# Predictions of a model fitted to DFT for possibly hypothetical materials

ML-RPBE run on rhombohedral AgCoO2(01-12) [No. 166] finished: ΔE_CO* (RPBE) = -0.74 eV
ML-r²SCAN run on cubic Sc3Rh4Zn(110) [No. 229] finished: DFT-r2SCAN adsorption energy of atomic hydrogen = -0.99 eV
ML-RPBE run on ScCa2Ni3 [Cmmm], (010) surface finished: hydrogen adsorption energy calculated with the RPBE functional = -0.60 eV
ML-RPBE run on orthorhombic Ba6NaMgO5(111) [No. 25] finished: sulfur adsorption energy calculated with the RPBE functional = -2.50 eV
ML-r²SCAN run on tetragonal Hf2MnBe8Co2Ru3(112) [No. 115] finished: DFT-r2SCAN adsorption energy of atomic hydrogen = -1.00 eV
ML-r²SCAN run on tetragonal ordered TaRu2Sn0.5Si0.5(102) [No. 141] finished: DFT-r2SCAN adsorption energy of atomic sulfur = -2.40 eV
ML-r²SCAN run on monoclinic Mn2CoGa4(010) [No. 12] finished: DFT-r2SCAN adsorption energy of atomic hydrogen = -0.26 eV
ML-RPBE run on trigonal HfTi2As2(11-20) [No. 147] finished: ΔE_OH* (RPBE) = -2.29 eV
ML-RPBE run on tetragonal VMn2Pd9(001) [No. 123] finished: ΔE_OH* (RPBE) = 0.33 eV
ML-RPBE run on hexagonal Ca2Ni12P7(10-10) [No. 174] finished: sulfur adsorption energy calculated with the RPBE functional = -1.62 eV
ML-RPBE run on monoclinic Ni2Sn3O8(100) [No. 12] finished: ΔE_COOH* (RPBE) = 0.22 eV
an ML model of the study of adsorption in HSE06+D4 (starting from r2SCAN's structures) run on hexagonal ScTa4S8(0001) [No. 194] finished: HSE06-D4 Ead of H = -0.50 eV